Zr-Nb-Rh compound Zr$_{6}$NbRh$_{2}$ (C2/m)
functional: ML-DFT (r2SCAN)
magnetic moment per atom: 0.001 μ_B/atom

aluminum thorium chloride (AlThCl$_{6}$) (Cm)
functional: ML-r2SCAN+U
magnetic moment per atom: 0.001 μ_B/atom

trinickel boride (Ni$_{3}$B) (P6$_{3}$22)
functional: ML-DFT (r2SCAN)
magnetic moment per atom: 0.000 μ_B/atom

Cs2NiSiS4 (Fddd)
functional: ML-r2SCAN+rVV10
magnetic moment per atom: 0.000 μ_B/atom